Surrogate-model predictions

At the ML-r²SCAN+rVV10 level, cubic YB12(100)/rock-salt LaBi(100) shows a work of separation per unit area of 1.56 J/m2.

According to ML-r²SCAN+rVV10, cubic Ba3SnO(110)/hexagonal NbB2(0001) has a work of separation per unit area of 1.46 J/m2.

According to ML-r²SCAN+rVV10, P63/mmc Nb2AlC(0001) on P-62m Pd2Si(10-10) has a work of separation per unit area of 4.43 J/m2.

At the ML-r²SCAN+rVV10 level, orthorhombic PtSi(100)/tetragonal Ti2N(110) shows a work of separation per unit area of 4.63 J/m2.

At the ML-r²SCAN+rVV10 level, hexagonal TiB2(10-11)/hexagonal Mg(0001) shows a work of separation per unit area of 2.25 J/m2.

At the ML-r²SCAN+rVV10 level, hexagonal TaB2(0001)/tetragonal NbAs(001) shows a work of separation per unit area of 5.05 J/m2.

At the ML-r²SCAN+rVV10 level, P4/mmm CoPt(100) on F-43m ZnS(111)B (remark: this method failed a lab check: work of separation) shows a work of separation per unit area of 1.75 J/m2.

According to ML-r²SCAN+rVV10, orthorhombic Ta3S2(010)/trigonal GeO2(10-10) (remark: this method failed a lab check: work of separation) has a work of separation per unit area of 0.83 J/m2.

At the ML-r²SCAN+rVV10 level, tetragonal TiAlN2(001) [rock salt (100)]/fcc Au(111) shows a work of separation per unit area of 2.14 J/m2.

According to ML-r²SCAN+rVV10, P4/nmm TaMoN(001) on Fm-3m Pb(111) has a work of separation per unit area of 1.14 J/m2.

According to ML-r²SCAN+rVV10, hexagonal Nb5N6(10-12)/orthorhombic Pd7Se4(010) has a work of separation per unit area of 2.2 J/m2.

According to ML-r²SCAN+rVV10, Pm-3m YbIn(110) on Pna21 ZnSiN2(010) (remark: this method failed a lab check: work of separation) has a work of separation per unit area of 1.84 J/m2.

According to ML-r²SCAN+rVV10, fcc Co(111)/orthorhombic SrZnO2(100) (remark: this method failed a lab check: work of separation) has a work of separation per unit area of 1.57 J/m2.

According to ML-r²SCAN+rVV10, chalcopyrite CuInTe2(110)/orthorhombic Rh2S3(010) has a work of separation per unit area of 1.13 J/m2.

At the ML-r²SCAN+rVV10 level, Fm-3m ThSe(100) on I-42d CuInTe2(001) (remark: this method failed a lab check: work of separation) shows a work of separation per unit area of 1.25 J/m2.

At the ML-r²SCAN+rVV10 level, fcc Pt(100)/cubic ScPt(110) shows a work of separation per unit area of 4.74 J/m2.

At the ML-r²SCAN+rVV10 level, tetragonal Sr4As2O(001)/hexagonal MgTe(11-20) shows a work of separation per unit area of 0.56 J/m2.

According to ML-r²SCAN+rVV10, MAX-phase V2GaC(0001)/hexagonal AlB2(0001) has a work of separation per unit area of 6.37 J/m2.

At the ML-r²SCAN+rVV10 level, orthorhombic BaTiO3(010)/orthorhombic ScAlN2(100) [wurtzite (11-20)] shows a work of separation per unit area of 2.04 J/m2.

At the ML-r²SCAN+rVV10 level, cubic RuAl(100)/cubic BaS(100) (remark: this method failed a lab check: work of separation) shows a work of separation per unit area of 1.81 J/m2.

At the ML-r²SCAN+rVV10 level, tetragonal Ta5Ge3(101)/cubic LaPd3(111) shows a work of separation per unit area of 2.96 J/m2.

At the ML-r²SCAN+rVV10 level, orthorhombic Sr2PdO3(001)/trigonal Pr2O3(0001) shows a work of separation per unit area of 1.16 J/m2.

At the ML-r²SCAN+rVV10 level, hexagonal Cd(0001)/orthorhombic Pd7Se4(100) shows a work of separation per unit area of 1.99 J/m2.

At the ML-r²SCAN+rVV10 level, cubic LaPb3(110)/rhombohedral BaSiF6(10-10) (remark: this method failed a lab check: work of separation) shows a work of separation per unit area of 0.6 J/m2.